About these data: all values are estimated by a machine-learned model of the named method and are neither calculated nor measured. Some random noise has been added.

We report the ML-estimated r²SCAN segregation energy for the Be_Si substitutional defect at the junction of LaGa2 and Si(100) (remark: an idealized interface) as about -1.6 eV.
The segregation energy (energy change on moving the dopant from inside the semiconductor to its most stable interface site) that ML-estimated r²SCAN assigns to interstitial S at the interface of Si(111) with an overlayer of Pd (remark: an idealized interface) is about -1.2 eV.
System: an interstitial S atom at the boundary between Si(111) and a film of TiNi2Ga (remark: an idealized interface); functional: ML-estimated r²SCAN; bulk-to-interface segregation energy: about -0.6 eV.
If you need the segregation energy (negative when the best interface site is more stable than a site inside the semiconductor) for one Ta atom in an interstitial position placed at the YGa-on-Si(111) interface (remark: an idealized interface), ML-estimated r²SCAN gives -3.02 eV.
For the Li interstitial located at the SiGe(100)/Sr5Ge3 boundary (remark: an idealized interface), the segregation energy at the ML-estimated r²SCAN level of theory is -0.60 eV.
For the Ta_i defect at the Si(100) face beneath a layer of SiN0.52O1.22 (remark: an idealized interface; a learned potential made the glass), ML-estimated r²SCAN gives the solute segregation energy (energy with the dopant at its preferred interface site less that with it in the semiconductor) as -0.2 eV.
Within the ML-estimated r²SCAN approximation, the interface segregation energy (lowest-energy interface site minus semiconductor bulk site) for one N atom in an interstitial position at an interface site in the Y3Si5/Ge(100) stack (remark: an idealized interface) takes the value about -2.7 eV.
Applied to interstitial C at the plane of contact between Y and Si(110) (remark: an idealized interface), ML-estimated r²SCAN gives the segregation energy (best interface site versus semiconductor bulk, negative values favour pile-up) as -2.1 eV.
ML-estimated r²SCAN | one Nb atom in an interstitial position located at the Si(110)/Cr3Si boundary (remark: an idealized interface) | solute segregation energy (energy with the dopant at its preferred interface site less that with it in the semiconductor) | -2.3 eV
Note on a substitutional Bi atom at the plane of contact between Lu3Si5 and Si(111) (remark: an idealized interface): best-site segregation energy with ML-estimated r²SCAN is -1.0 eV.
This section concerns a substitutional P atom at the boundary between Si(110) and a film of W (remark: an idealized interface), whose best-site segregation energy in ML-estimated r²SCAN is -1.2 eV.
